an ML model of a dielectric-dependent hybrid+SOC gives the β-AlGaO3/β-(Al0.75Ga0.25)2O3 heterojunction on β-Al0.75In0.25GaO3(−201) (remark: this method failed a lab check) a valence band offset Ev(first layer) − Ev(second layer) of 0.19 eV.
an ML model of a dielectric-dependent hybrid+SOC predicts that β-Al0.5In0.5GaO3/β-Al0.5In0.25Ga1.25O3 on β-Al0.5In0.25Ga1.25O3(010) (remark: this method failed a lab check) has a valence band offset Ev(first layer) − Ev(second layer) of 0.11 eV.
an ML model of a dielectric-dependent hybrid+SOC predicts that the LaAl0.75Y0.25O3/CaTiO3 heterojunction on SrTiO3(001) (remark: this method failed a lab check) has a valence band offset Ev(first layer) − Ev(second layer) of -0.10 eV.
an ML model of a dielectric-dependent hybrid+SOC gives β-Al0.5Ga1.5O3/β-AlIn0.5Ga0.5O3 on β-Al1.25In0.5Ga0.25O3(010) (remark: this method failed a lab check) a valence band offset Ev(first layer) − Ev(second layer) of 0.14 eV.
an ML model of a dielectric-dependent hybrid+SOC predicts that LaYO3/SrZrO3 on BaSnO3(001) (remark: this method failed a lab check) has a valence band offset Ev(first layer) − Ev(second layer) of 0.43 eV.
an ML model of a dielectric-dependent hybrid+SOC gives the PbSnO3/SrZrO3 heterojunction on PrScO3(001) (remark: this method failed a lab check) a valence band offset Ev(first layer) − Ev(second layer) of 1.01 eV.
an ML model of a dielectric-dependent hybrid+SOC gives the PbSnO3/KNbO3 heterojunction on PbHfO3(001) (remark: this method failed a lab check) a valence band offset Ev(first layer) − Ev(second layer) of 0.23 eV.
an ML model of a dielectric-dependent hybrid+SOC predicts that the β-AlIn0.5Ga0.5O3/β-(Al0.75Ga0.25)2O3 heterojunction on β-Al1.25Ga0.75O3(001) (remark: this method failed a lab check) has a valence band offset Ev(first layer) − Ev(second layer) of 0.48 eV.